Neural-network predictions for materials that may not exist (not calculations).

We ran ML-r²SCAN with hybrid band edges on a-Y0.5Zr0.5O1.5N0.17 in contact with AlGaAs2 (remark: a learned potential made the glass; this method failed a lab check) and found that its electron barrier is 0.97 eV.

When a-B2Sr2O5 in contact with GaN is calculated with ML-r²SCAN with hybrid band edges (remark: a learned potential made the glass; this method failed a lab check), the electron barrier is 2.32 eV.

We ran ML-r²SCAN with hybrid band edges on a-Hf0.6Nb0.4O1.6N0.4 in contact with 4H-SiC (remark: a learned potential made the glass; this method failed a lab check) and found that its electron barrier is -0.42 eV.

When amorphous Al0.7Sb0.3O1.8 on Si is calculated with ML-r²SCAN with hybrid band edges (remark: a learned potential made the glass; this method failed a lab check), the electron barrier is 0.25 eV.

We ran ML-r²SCAN with hybrid band edges on a-TaO1.82N0.45 in contact with GaN (remark: a learned potential made the glass; this method failed a lab check) and found that its electron barrier is 0.81 eV.

When a-Al0.7Ta0.3O1.54N0.17 in contact with GaN is calculated with ML-r²SCAN with hybrid band edges (remark: a learned potential made the glass; this method failed a lab check), the electron barrier is 1.91 eV.

We ran ML-r²SCAN with hybrid band edges on a-HfO2 in contact with SiGe (remark: a learned potential made the glass; this method failed a lab check) and found that its electron barrier is 2.03 eV.

When a-Ho2O3 in contact with Si3Ge is calculated with ML-r²SCAN with hybrid band edges (remark: a learned potential made the glass; this method failed a lab check; 4f levels left out), the electron barrier is 1.75 eV.

When amorphous Lu0.9Sn0.1O0.94N0.4 on 4H-SiC is calculated with ML-r²SCAN with hybrid band edges (remark: a learned potential made the glass; this method failed a lab check), the electron barrier is -0.59 eV.

When amorphous Al0.9P0.1O1.16N0.29 on SiGe is calculated with ML-r²SCAN with hybrid band edges (remark: a learned potential made the glass; this method failed a lab check), the electron barrier is 2.04 eV.

We ran ML-r²SCAN with hybrid band edges on a-Zr0.6Si0.4O2 in contact with 4H-SiC (remark: a learned potential made the glass; this method failed a lab check) and found that its electron barrier is 1.13 eV.

When a-Nb0.7In0.3O2.2 in contact with 4H-SiC is calculated with ML-r²SCAN with hybrid band edges (remark: a learned potential made the glass; this method failed a lab check), the electron barrier is -0.30 eV.